Calculated results with some random noise added

Task: estimate the approximate HSE06 result for a pair made of fluorine on the oxygen site and fluorine on the oxygen site in theta-Al2O3 [C2/m].
Answer: pair binding energy for (F(O)–F(O))⁻ formed from F(O)⁻ + F(O)⁰ (positive if bound) 1.53 eV

Task: estimate the approximate HSE06 result for a pair made of strontium on the hafnium site and hydrogen at an interstitial site in monoclinic HfO2 [P21/c].
Answer: pair binding energy for (Sr(Hf)–H(i))⁻ formed from Sr(Hf)²⁻ + H(i)⁺ (positive if bound) 0.92 eV

Task: estimate the approximate HSE06 result for a vacancy of Ga next to interstitial F in wurtzite GaN [P63mc] (remark: v_Ga–F_i can rearrange into a lower defect; F_i can rearrange into a lower defect).
Answer: pair binding energy for (V(Ga)–F(i))²⁻ formed from V(Ga)⁻ + F(i)⁻ (positive if bound) 1.78 eV

Q: What does approximate HSE06 give for a pair made of gold at a substitutional site and manganese at an interstitial site in diamond cubic Si?
A: The pair binding energy for EF at midgap (positive if bound) is 1.02 eV.

Q: What does approximate HSE06 give for La on Hf's site next to Mg on Hf's site in HfZrO4 [Pc] (an ordered alloy)?
A: The (0/−) charge transition level above the VBM is 1.1 eV.

Q: What does approximate HSE06 give for a pair made of scandium on the magnesium site and scandium on the magnesium site in MgO [Fm-3m]?
A: The pair binding energy for (Sc(Mg)–Sc(Mg))⁰ formed from Sc(Mg)⁰ + Sc(Mg)⁰ (positive if bound) is 1.08 eV.

Task: estimate the approximate HSE06 result for a pair made of germanium on the silicon site and a carbon-site vacancy in 4H-SiC [P63mc].
Answer: pair binding energy for (Ge(Si)–V(C))⁻ formed from Ge(Si)⁰ + V(C)⁻ (positive if bound) 0.41 eV

Q: What does approximate r2SCAN give for diffusion of the Zr(Y)-V(Y) complex in bixbyite Y2O3 (2- charge state)?
A: The energy barrier for three-dimensional migration is 3.54 eV.

Q: What does approximate HSE06 give for a pair made of magnesium on the gallium site and silicon on the gallium site in zinc-blende GaAs?
A: The pair binding energy for (Mg(Ga)–Si(Ga))⁰ formed from Mg(Ga)⁻ + Si(Ga)⁺ (positive if bound) is 0.48 eV.

Q: What does approximate HSE06 give for Sn on Ge's site next to interstitial O in zinc-blende SiGe [F-43m] (an ordered alloy) (remark: Sn_Ge–O_i(0) can rearrange into a lower defect; Sn_Ge(0) can rearrange into a lower defect)?
A: The pair binding energy for neutral pair from neutral constituents (positive if bound) is -0.39 eV.

Q: What does approximate HSE06 give for N on O's site next to a vacancy of Al in rhombohedral LaAlO3 [R-3c]?
A: The pair binding energy for (N(O)–V(Al))³⁻ formed from N(O)⁰ + V(Al)³⁻ (positive if bound) is 0.02 eV.

Q: What does approximate r2SCAN give for diffusion of the In(Al)-V(Al) complex in zinc-blende AlAs (3- charge state)?
A: The energy barrier for three-dimensional migration is 1.85 eV.

Q: What does approximate HSE06 give for a pair made of fluorine on the oxygen site and hafnium on the zirconium site in monoclinic ZrO2?
A: The (+/0) charge transition level below the CBM is -0.02 eV.

Task: estimate the approximate HSE06 result for Hf on Al's site next to Mg on Al's site in wurtzite AlN [P63mc].
Answer: pair binding energy for EF at the VBM (positive if bound) 0.25 eV

Q: What does approximate HSE06 give for a pair made of nitrogen on the oxygen site and silicon on the gallium site in ZnGaInO4 [P2/m] (compositionally ordered alloy)?
A: The pair binding energy for (N(O)–Si(Ga))⁺ formed from N(O)⁰ + Si(Ga)⁺ (positive if bound) is -0.01 eV.

Q: What does approximate HSE06 give for Ga on Si's site next to interstitial Cu in α-quartz SiO2 [P3221]?
A: The (+/0) charge transition level above the VBM is 2.38 eV.

Q: What does approximate HSE06 give for a pair made of nitrogen on the tellurium site and a tellurium-site vacancy in cubic ZnTe (remark: N_Te–v_Te can rearrange into a lower defect; v_Te can rearrange into a lower defect)?
A: The pair binding energy for (N(Te)–V(Te))⁺ formed from N(Te)⁻ + V(Te)²⁺ (positive if bound) is 1.06 eV.

Task: estimate the approximate HSE06 result for a pair made of oxygen on the phosphorus site and silicon on the gallium site in zinc-blende GaP [F-43m].
Answer: pair binding energy for neutral pair from neutral constituents (positive if bound) 1.34 eV

Task: estimate the approximate HSE06 result for a pair made of oxygen at a substitutional site and a carbon vacancy in C [Fd-3m].
Answer: pair binding energy for neutral pair from neutral constituents (positive if bound) 5.18 eV

Q: What does approximate HSE06 give for a pair made of lithium on the beryllium site and an oxygen-site vacancy in alpha-BeO (remark: some electrons of Li_Be–v_O(-4) may be the host's own; Li_Be–v_O(-4) has rearranged away from the named sites; Li_Be–v_O(-4) may not be converged; some electrons of v_O(-4) may be the host's own; v_O(-4) has rearranged away from the named sites; v_O(-4) may not be converged; the host may rearrange around v_O(-4))?
A: The pair binding energy for EF at the CBM (positive if bound) is -1.76 eV.

Task: estimate the approximate r2SCAN result for helium interstitial migration in bcc Mo.
Answer: energy barrier for three-dimensional migration 0.21 eV

Q: What does approximate HSE06 give for a pair made of a nitrogen-on-boron antisite and hydrogen at an interstitial site in h-BN?
A: The pair binding energy for (N(B)–H(i))⁺ formed from N(B)⁰ + H(i)⁺ (positive if bound) is 1.38 eV.

Task: estimate the approximate HSE06 result for carbon on the oxygen site in beta-Ga2O3 [C2/m].
Answer: (4+/0) charge transition level above the VBM 2.26 eV

Task: estimate the approximate HSE06 result for Fe migration by the interstitial mechanism in In2O3 [Ia-3] (bixbyite, charge +2, unpaired electrons: 4).
Answer: energy barrier for three-dimensional migration 0.93 eV

Task: estimate the approximate HSE06 result for a pair made of molybdenum on the tungsten site and a tungsten-site vacancy in 2H-WSe2 [P63/mmc].
Answer: pair binding energy for neutral pair from neutral constituents (positive if bound) 0.09 eV

Q: What does approximate HSE06 give for a pair made of molybdenum on the tungsten site and hydrogen at an interstitial site in 2H-WS2?
A: The (+/0) charge transition level above the VBM is 0.49 eV.

Q: What does approximate HSE06 give for a pair made of germanium on the lanthanum site and germanium on the lanthanum site in hexagonal La2O3 [P-3m1] (remark: the host may rearrange around Ge_La–Ge_La(+3))?
A: The pair binding energy for (Ge(La)–Ge(La))³⁺ formed from Ge(La)⁺ + Ge(La)⁺ + h⁺ (positive if bound) is 0.46 eV.

Task: estimate the approximate HSE06 result for a pair made of carbon on the nitrogen site and oxygen at an interstitial site in β-Si3N4 [P63/m].
Answer: (2+/+) charge transition level above the VBM 0.79 eV

Q: What does approximate HSE06 give for a pair made of interstitial fluorine and hydrogen at an interstitial site in CaF2 [Fm-3m]?
A: The pair binding energy for (F(i)–H(i))⁰ formed from F(i)⁻ + H(i)⁺ (positive if bound) is 1.28 eV.

Task: estimate the approximate r2SCAN result for Pd migration by the vacancy mechanism in TiSi2 [Fddd] (C54, on Ti's site, paired with a vacancy of Ti).
Answer: energy barrier for three-dimensional migration 4.75 eV